Read every value below as a machine-learned estimate of what the stated method would give, not as a calculation or measurement. Some random noise has been added.

In the case of a Ca–Cu defect pair (Ca(Ti)–Cu(Ti)) in tetragonal strontium titanate (I4/mcm, #140), the binding energy (positive if they attract) (between neutral defects) from ML-estimated DFT-HSE06 is about -0.6 eV.
The segregation energy (final minus initial energy as the dopant leaves the semiconductor interior for the best interface site) that ML-estimated DFT-r2SCAN assigns to interstitial scandium at the Si(111) face beneath a layer of Sb (arsenic type) (remark: an idealized interface) is about -2.7 eV.
If ML-estimated DFT-HSE06 is used for the lithium-bismuth pair (Li_Ge–Bi_Ge) in zinc-blende Si₀.₅Ge₀.₅ (alloy with ordered site occupancy), the resulting pair binding energy for neutral pair from neutral constituents (> 0 is attractive) is 2.6 eV.
Question: For Cu(111) deposited over 9.9 atoms/nm² of carbon on Nb2C(01-11) (remark: not checked against measurements), what is the relaxed interfacial work of separation in ML-estimated DFT-r2SCAN? Answer: 2.8 J m⁻².
Within the ML-estimated DFT-HSE06 approximation, the Eb for neutral pair from neutral constituents (positive means attraction) for the complex formed by a cadmium substitutional and a carbon substitutional in Ge (germanium) takes the value 1.01 eV.
Estimated relaxed work of adhesion for the Ag(111)/tetragonal zirconia-type ZrO2(001) interface after the addition of fluorine at 2.3 atoms per nm² (remark: this method failed a lab check: a work of adhesion's change between two substrates) (ML-estimated r2SCAN+rVV10): 1.22 J m⁻².
This section concerns the complex formed when the cobalt interstitial joins a monovacancy with three Si substituted in its first shell in diamond-cubic Ge, whose neutral-interstitial binding energy in ML-estimated DFT-HSE06 is 4.1 eV.
ML-estimated DFT-HSE06 | silicon-site sulfur adjacent to silicon-site ruthenium in zinc blende Si0.5Ge0.5 (F-43m, cubic, an ordered alloy) | pairing energy (positive if bound) for neutral defects | 1.19 eV
The ML-estimated DFT-HSE06 number for the interstitial detachment energy (cost of moving the added interstitial far from the cluster, all species neutral) of the carbon interstitial attached to the NV complex in diamond-cubic Ge (Fd-3m, no. 227) is about 3.9 eV.
The ML-estimated DFT-HSE06 capture energy (drop in energy on adding one neutral interstitial to the neutral cluster) for a single scandium interstitial bound to a single Bi2V defect in diamond cubic elemental silicon (Fd3̄m, No. 227) is 2.1 eV.
Turning to Co(0001) bonded to PtCoO2(01-12) with a sheet density of 7.2e14 nitrogen atoms per cm² in between (remark: not checked against measurements), the ML-estimated DFT-r2SCAN interfacial work of separation (both surfaces relaxed, impurity retained by the one that binds it more strongly) amounts to 1.55 J m⁻².
Evaluating the interfacial work of separation for Pd(111) bonded to MgAl2O4(001) with sulfur at a dose of 5.4e14 cm^-2 in between (remark: this method failed a lab check: a work of adhesion's change between two substrates) with ML-estimated r2SCAN+rVV10 gives 0.5 J m⁻².
According to ML-estimated DFT-r2SCAN, the best-site segregation energy (interface minus semiconductor interior) for an interface between Sc5Pb3 and Ge(001) containing an interstitial cobalt atom (remark: an idealized interface) equals -2.53 eV.
In the case of the v_Zn–Hfᵢ pair in ZnTe, the binding energy (neutral defects, energy cost of separating the pair) from ML-estimated DFT-HSE06 is 3.9 eV.
The binding energy (positive if they attract) (between neutral defects) that ML-estimated DFT-HSE06 assigns to Bi on Si's site next to interstitial Au in diamond cubic Si (Fd-3m) is about 0.8 eV.
Our ML-estimated DFT-HSE06 estimate of the overall binding energy for a vacancy decorated with two As and two Se on adjacent substitutional sites in α-germanium (remark: all defects neutral) is 7.1 eV.
